Approximate values: calculated results with some random noise added.

As for B migration by the interstitial mechanism in SiGe (F-43m, ordered zinc-blende, charge +1), the energy barrier for three-dimensional migration with approximate HSE comes out at about 0.64 eV.
The short answer is that the approximate r²SCAN energy barrier for three-dimensional migration for As diffusing interstitially in garnet Y$_3$Al$_5$O$_{12}$ (singly negative) (remark: In r2SCAN a form with the displaced host atom further from the guest, or the host further rearranged, lies up to 0.4 eV below the lowest compact form; The lowest form's or the saddle's largest moves, in the smaller cell and then in HSE06, add up to over 0.8 Å, so HSE06's value is less sure) is about 0.88 eV.
Within the approximate HSE approximation, the migration energy along [0 0 1] for Ga diffusing interstitially in β-Si$_3$N$_4$ (singly positive) takes the value 0.4 eV.
In this work, the energy barrier for three-dimensional migration for vanadium migration by the interstitial mechanism in Si (Fd-3m, diamond-cubic, charge +2, unpaired electrons: 3) at the approximate HSE level is about 1.42 eV.
The energy barrier for three-dimensional migration obtained with approximate r²SCAN for Mg diffusing interstitially in bixbyite In$_2$O$_3$ (doubly positive) is 0.79 eV.
With exchange and correlation described by approximate r²SCAN, the migration energy barrier E$_m$ parallel to the (0 0 1) plane for Be migration by the interstitial mechanism in GaN (P63mc, wurtzite, charge +2) is about 0.9 eV.
Estimated migration energy barrier E$_m$ parallel to the (1 0 0) plane for Ar diffusing interstitially in monoclinic ZrO$_2$ (net charge 0) (approximate r²SCAN): about 2.47 eV.
Property: migration energy barrier E$_m$ parallel to the (0 0 1) plane; system: Ti diffusing interstitially in 4H-SiC (doubly positive, unpaired electrons: 2); approximate r²SCAN value: 2.8 eV.
For the energy barrier for three-dimensional migration for Cl migration by the vacancy mechanism in ZnTe (F-43m, zinc-blende, on Te's site, paired with a vacancy of Te, charge +1), the approximate HSE value is about 1.84 eV.
The approximate r²SCAN functional places the migration energy barrier E$_m$ parallel to the (0 0 1) plane for Zr migration by the vacancy mechanism in La2O3 (P-3m1, hexagonal, on La's site, paired with a vacancy of La, charge -2) at about 2.1 eV.
The approximate r²SCAN data give the energy barrier for three-dimensional migration for La diffusing interstitially in rutile GeO$_2$ (triply positive) (remark: r2SCAN's barrier changed by -0.31 eV from the smaller supercell to the larger, so it may not be converged in the cell's size; In r2SCAN a form with the displaced host atom further from the guest, or the host further rearranged, lies up to 0.1 eV below the lowest compact form) as 1.9 eV.
The short answer is that the approximate r²SCAN migration energy along [1 $\bar{1}$ $\bar{1}$] for S migration by the vacancy mechanism in Y3Al5O12 (Ia-3d, garnet, on O's site, paired with a vacancy of O, charge 0) (remark: At the highest saddle the closed shell isn't the lowest electronic state) is 3.03 eV.
For Na migration by the interstitial mechanism in SiO2 (P3221, α-quartz, charge +1), we find the approximate r²SCAN migration energy along [0 0 1] to be 0.09 eV.
In the case of Sb diffusing interstitially in hexagonal BN (singly negative) (remark: The lowest form's or the saddle's largest moves, in the smaller cell and then in HSE06, add up to over 0.8 Å, so HSE06's value is less sure), the migration energy barrier E$_m$ parallel to the (0 0 1) plane from approximate r²SCAN is 0.1 eV.
The approximate r²SCAN result for the energy barrier for three-dimensional migration of Ta diffusing interstitially in zinc blende GaSb (doubly positive, unpaired electrons: 3) (remark: The search reached its limit of time before it had tried every likely hop, so a lower path is likelier than usual; The lowest form's or the saddle's largest moves, in the smaller cell and then in HSE06, add up to over 0.8 Å, so HSE06's value is less sure) is about 1.35 eV.
